Machine-learning estimates, not calculations

* P4$_{2}$/mnm MoO$_{2}$ (101)/P6$_{3}$/mmc Ta$_{2}$GaC (0001) interface: estimated r2SCAN+rVV10 work of separation W$_{sep}$ 3.8 J/m²
* I4/mmm TiAl$_{3}$ (001)/P6$_{3}$mc GaN (11$\bar{2}$0) interface: estimated r2SCAN+rVV10 (remark: this method failed a lab check: work of separation) work of separation W$_{sep}$ 3 J/m²
* I4/mmm ZrH$_{2}$ (101)/Fddd TiGe$_{2}$ (010) interface: estimated r2SCAN+rVV10 work of separation W$_{sep}$ 1.9 J/m²
* P4/mmm TiAlN$_{2}$ (110) [rock salt (100)]/Pnma CuSbS$_{2}$ (001) interface: estimated r2SCAN+rVV10 (remark: this method failed a lab check: work of separation) work of separation W$_{sep}$ 1.1 J/m²
* CuZn (110)/lithiophosphate-structured Li$_{3}$PO$_{4}$ (110) stack: estimated r2SCAN+rVV10 (remark: this method failed a lab check: a work of adhesion's change between two substrates) work of separation W$_{sep}$ 0.5 J/m²
* Fm$\bar{3}$m LaSe (100)/Pm$\bar{3}$m VIr$_{3}$ (100) interface: estimated r2SCAN+rVV10 work of separation W$_{sep}$ 2.7 J/m²
* Pb (001)/rock salt-structured LiCl (001) stack: estimated r2SCAN+rVV10 (remark: this method failed a lab check: a work of adhesion's change between two substrates) work of separation W$_{sep}$ 0.3 J/m²
* C2/m Y2Si2O7(110) on R-3m SrUO4(01-12): estimated r2SCAN+rVV10 work of separation W$_{sep}$ 1.2 J/m²
* F$\bar{4}$3m AlSb (110)/Pm$\bar{3}$m Ca$_{3}$SnO (100) interface: estimated r2SCAN+rVV10 work of separation W$_{sep}$ 0.9 J/m²
* I4/mcm Ta2B(001) on Pnma SrHfO3(010): estimated r2SCAN+rVV10 (remark: this method failed a lab check: work of separation) work of separation W$_{sep}$ 2.6 J/m²
* Pm-3m TiIr3(111) on Pm-3m VTc(111): estimated r2SCAN+rVV10 work of separation W$_{sep}$ 4.9 J/m²
* Fm$\bar{3}$m Al (110)/P6$_{3}$/mmc MnSb (10$\bar{1}$1) interface: estimated r2SCAN+rVV10 work of separation W$_{sep}$ 1.9 J/m²